A fitted model's guesses for real and hypothetical materials (not calculations):

Within ML-r²SCAN, a TiZn2/Ga2AsP (001) Schottky junction is found to have an interfacial energy γ of 0.41 J/m2. Within an ML model of a dielectric-dependent hybrid with spin–orbit coupling, the interface of lead metastannate with lead zirconate, pseudomorphic on LaYO3(001) (remark: this method failed a lab check) is found to have a valence band step from the second layer to the first layer of -0.21 eV. amorphous Zn83Ga11In6 oxide was studied in ML-r²SCAN+rVV10 (remark: a learned potential made the glass), where its energy of formation equals -1.61 eV atom⁻¹. the interface of In0.25Ga0.75As0.25Sb0.75 with aluminum arsenide, pseudomorphic on GaSb(001) was studied in ML-HSE06 with spin–orbit coupling (remark: this method failed a lab check), where its valence band step from the second layer to the first layer equals 0.74 eV.